Surrogate-model predictions for known or invented materials (not simulated directly):

| crystal | symmetry | case | method | remark | result |
|---|---|---|---|---|---|
| a-Al2O3 covered by crystalline HfRuC2 | - | - | ML-DFT (r2SCAN) | a learned potential made the glass; this method failed a lab check | effective metal work function 4.15 eV |
| Sr2Sb2S5 | P21 | (102) surface | ML-DFT (r2SCAN) | - | surface energy 0.35 J/m² |
| Ge/AlP0.6875Sb0.3125 on Ge(001) | - | - | ML-HSE06 + SOC | this method failed a lab check | VBM of Ge relative to AlP0.6875Sb0.3125 0.84 eV |
| lanthanum silver indium oxide La4AgInO | Cmcm | - | ML-DFT (r2SCAN) | - | estimated Eg 0.00 eV |
| scandium carbide Sc4C3 | I-43d | - | ML-DFT (r2SCAN) | - | ε(0) 53.4 |
| TaS2 (0001)/TaC (100) | - | - | ML-r2SCAN+rVV10 | this method failed a lab check | interfacial work of separation 1.29 J/m² |
| calcium yttrium tin oxide CaY2SnO6 | R3 | - | ML-DFT (r2SCAN) | - | bulk elastic modulus 139 GPa |
| C12H8AgN2O4 | P21/c | - | ML-r2SCAN+rVV10 | - | average electron effective mass 6.6 m₀ |